La$_5$PSe$_5$ (ML-estimated phonon thermal conductivity: 1.7 W/(m K))